# Learned estimates of DFT results for materials that may not exist (not calculations)

| formula | symmetry | case | functional | remark | result |
|---|---|---|---|---|---|
| DyMoC2 | Pnma | - | ML-r2SCAN meta-GGA | - | modulus of rigidity 116 GPa |
| orthorhombic Ba$_2$Ca$_2$Fe$_7$Pd$_3$S$_{11}$O$_{12}$ | Cmmm | 300 K | ML-r2SCAN+U | - | lattice thermal conductivity κ$_{pure}$ of isotopically pure material 1.82 W m⁻¹ K⁻¹ |
| (20$\bar{1}$)-oriented monoclinic Na$_3$NiCo$_3$O$_8$ surface | C2/m | from the bulk band edges | ML-r2SCAN+U | - | E$_{vac}$ − E$_{VBM}$ 4.64 eV |
| Ni$_2$PTe$_2$ bilayer | - | - | ML-r2SCAN+rVV10 | this method failed a lab check | work of separation 0.361 J m⁻² |
| (10$\bar{1}$7)-oriented rhombohedral ZnS$_2$O$_6$F$_2$ surface | R$\bar{3}$ | - | ML-r2SCAN+rVV10 | - | E$_{vac}$ − E$_{VBM}$ 8.61 eV |
| monoclinic HgTe$_3$SeS$_8$ | C2/c | 300 K | ML-r2SCAN+U | - | lattice thermal conductivity κ$_{pure}$ of isotopically pure material 0.75 W m⁻¹ K⁻¹ |
| glassy Ga–In–Sc–Zn–O (22.1 at.% Ga, 9.4 at.% In, 4.9 at.% Sc, 4.5 at.% Zn and 59.1 at.% O) | - | - | ML-r2SCAN with HSE06's shift | a learned potential made the glass; this method failed a lab check | estimated optical band gap E$_g$ from the Tauc plot 3.07 eV |
| Ca16Be16OTe31 | Imm2 | (111) surface | ML-r2SCAN meta-GGA | - | γ$_{surf}$ 0.41 J m⁻² |